## barium magnesium lead silicide (Ba2MgPbSi2) (space group #166)
ML-r2SCAN+rVV10 results
G-modulus: 26.2 GPa

## CrTi4N5 (space group I4/mmm), (110) surface
ML-DFT-PBEsol results
work function Φ: 3.18 eV

## HgO20Re2W3Y6 (space group #8), (20-1) face
ML-r2SCAN+rVV10 results
ionization energy: 4.51 eV

## CrO9P3 (space group #173)
ML-DFT-r2SCAN results
remark: without LO-TO splitting
ω_max(Γ): 1330 1/cm

## amorphous As76Al24 oxynitride with 40% N
an ML model of a learned potential results
density: 3.93 g/cm³

## La5Co3 (space group P-1)
ML-PBEsol + SOC results
electrical resistivity at 300 K: 223 micro-ohm cm

## calcium hafnium oxide (Ca4HfO4) (space group #129)
ML-DFT-r2SCAN results
estimated VBM–CBM gap: 0.00 eV

## Fd-3m YPt2(110) on P63/mmc Hf2S(0001)
ML-r2SCAN+rVV10 results
remark: this method failed a lab check
ideal work of separation: 4.17 J/m²